Values estimated by a neural network:

According to ML-r2SCAN+rVV10, C2/m BaBiO3(10-1) on Pca21 HfO2(110) (remark: this method failed a lab check) has an interface separation energy of 1.96 J m-2.
At the ML-r²SCAN level, TiPt2V2S6 [C2/m, #12] shows a Drude plasma frequency of 1.40 eV.
At the ML-r2SCAN+rVV10 with HSE06 band edges level, an Os(0001)/BaO(001) (rock salt type) stack shows a φ_Bn of 1.96 eV.
According to ML-r2SCAN+rVV10, Mg(10-11) on a cubic CdS(110) substrate (remark: this method failed a lab check) has an interface separation energy of 1.05 J m-2.
At the ML-r²SCAN level, YCoSi3 [I4mm, #107] shows a K_0 of 132 GPa.
According to ML-r2SCAN+rVV10 with HSE06 band edges, a Zr(0001)/Ta3N5(011) (pseudobrookite type) stack has a φ_Bn of 0.16 eV.
At the ML-r²SCAN level, a neutral Sc vacancy in Sc23MoSe24S24 [P1] (Sc-rich) shows an energy of formation of 5.97 eV.
At the ML-r2SCAN+rVV10 level, a two-layer Ca(OH)2(H2O) slab (remark: this method failed a lab check) shows a separation work of 0.580 J m-2.
At the ML-HSE06+SOC level, In0.25Ga0.75As0.375P0.625/Al0.875Ga0.125As0.8125P0.1875 on GaAs(001) (remark: this method failed a lab check) shows a band offset CBM(Al0.875Ga0.125As0.8125P0.1875) − CBM(In0.25Ga0.75As0.375P0.625) of -0.03 eV.
At the ML-r2SCAN with HSE06 band edges level, interstitial H in NaZn(CO3)(OH) [Pmn21] (in the growth that favours it most) (remark: further charges may be stable) shows a midgap formation energy of 1.28 eV.
According to ML-r2SCAN+rVV10 with HSE06 band edges, Al6Ge5(11-20) grown on MgAl2O4(111) has a band offset VBM(Al6Ge5) − VBM(MgAl2O4) of 4.32 eV.
According to ML-r2SCAN+rVV10 with HSE06 band edges, a Ga-site vacancy in FeGa2SeS3 [P1, #1] (under the most favorable growth conditions for the defect) (remark: further charges may be stable) has a midgap formation energy of 1.19 eV.
According to ML-r2SCAN+rVV10, As-Nb-In glass (15 at.% Nb and 10 at.% In, balance As) (remark: a learned potential made the glass) has a volumetric mass density of 5.67 g cm⁻³.
According to ML-LDA, Cs2K2Na4BeCuP4 [C2/m, #12] has a K_0 of 24.1 GPa.
At the ML-r2SCAN+rVV10 level, 1L BiOBr in contact with Tl(10-10) shows a rigid work of separation of 0.31 J m-2.
According to ML-r²SCAN, ZrHf2C [Cmmm, #65] has a room-temperature resistivity of 31.6 micro-ohm cm.